Surrogate-model predictions

When the first-neighbour pair formed by substitutional S on the C site and an interstitial Be atom in diamond is calculated with ML-HSE06 (remark: shallow levels aren't counted), the 0/-1 thermodynamic level (from VBM) is 4.75 eV.
We ran ML-predicted HSE06 on a single Ni interstitial in the first coordination shell of the Sr_B substitutional defect in BN [F-43m] (remark: shallow levels aren't counted) and found that its position of the +2/+1 level above the VBM is 0.09 eV.
We ran ML-HSE06 on As at an O site paired with a La atom occupying a Ga site in β-Ga2O3 (remark: shallow levels aren't counted) and found that its transition level above valence band (+1/0) is 2.57 eV.
We ran surrogate HSE06 on a single Cd atom replacing Ga paired with the Cu interstitial at nearest-neighbour distance in wurtzite GaN (remark: shallow levels aren't counted) and found that its +1/0 level relative to the VBM is 1.15 eV.
We ran ML-HSE06 on a nearest-neighbor pair of titanium replacing a germanium atom and lutetium at a germanium site in rutile GeO2 (remark: shallow levels aren't counted) and found that its position of the 0/-1 level above the VBM is 0.64 eV.
When a complex of N at a site normally held by Se and an extra Mn atom between lattice sites at nearest-neighbour separation in cubic ZnSe is calculated with ML-estimated HSE06 (remark: shallow levels aren't counted), the +1/0 charge-state transition energy above the VBM is 1.17 eV.
We ran ML-predicted HSE06 on the Re-on-Zn substitution immediately neighbouring an interstitial Li atom in wurtzite ZnO [P63mc] (remark: shallow levels aren't counted) and found that its ε(+4/+3) above the valence band maximum is 0.71 eV.
We ran ML-HSE06 on Si substituting for Zn paired with an extra Ni atom between lattice sites at nearest-neighbour distance in zinc-blende ZnTe (remark: shallow levels aren't counted) and found that its +2/0 level, VBM-referenced is 1.1 eV.
We ran ML-estimated HSE06 on Mg on the Si site paired with Se substituting for N in Si2N2O [Cmc21] (remark: shallow levels aren't counted) and found that its ε(+1/0) above the valence band maximum is 1.09 eV.
We ran ML-estimated HSE06 on gallium in place of one hafnium atom next to strontium at a silicon site in hafnon, HfSiO4 (remark: shallow levels aren't counted) and found that its transition level above valence band (-2/-3) is 3.02 eV.
We ran surrogate HSE06 on a nearest-neighbor pair of a Na_i interstitial and Zr at a Hf site in ferroelectric orthorhombic HfO2 (remark: shallow levels aren't counted) and found that its transition level for +1/0 relative to the VBM is 5.31 eV.
We ran ML-estimated HSE06 on Cd at a site normally held by Zr adjacent to a single Ca atom replacing Zr in zircon, ZrSiO4 (remark: shallow levels aren't counted) and found that its transition level for +1/0 relative to the VBM is 0.19 eV.